Compound; Symmetry; System; Method; Remark; Result
(0 0 1) Zr₂Ta surface; I4/mmm, no. 139; -; ML-r2SCAN+rVV10; -; work function 3.37 eV
ordered Mg₀.₄Cd₀.₆S; I4̄m2, no. 119; Ga substituting for S; an ML model of the study of a defect (r2SCAN+rVV10, against HSE06's band edges, with one trapped carrier's self-interaction removed); further charges may be stable; defect formation energy at mid-gap under the most favorable growth conditions 2.82 eV
Cs2WBr2Cl4; I4/mmm; -; ML-r2SCAN+U+rVV10; -; E_f -1.61 eV/atom
La₂O₂S (011̄1) [P3̄m1] on top of BaSnO₃ (110) [Pm3̄m]; -; -; ML-r2SCAN+rVV10 with HSE06 band edges; -; valence band offset Ev(La₂O₂S) − Ev(BaSnO₃) 1.65 eV